cubic BeGa31Pt32 (#215); ML-r2SCAN, quasi-harmonic to first order; mean linear thermal expansion coefficient at 300 K from r2SCAN: 10 ×10⁻⁶ K⁻¹
tetragonal Mg3O2Se (#123); ML-r2SCAN+U; average linear thermal expansivity at T = 300 K: 15 ×10⁻⁶ K⁻¹
orthorhombic Y5P3 (#62); ML-r2SCAN, quasi-harmonic to first order; mean linear thermal expansion coefficient at 300 K from r2SCAN: 10 ×10⁻⁶ K⁻¹
tetragonal Nb5CuB3 (#140); ML-r2SCAN, quasi-harmonic to first order; mean linear thermal expansion coefficient at 300 K from r2SCAN: 6 ×10⁻⁶ K⁻¹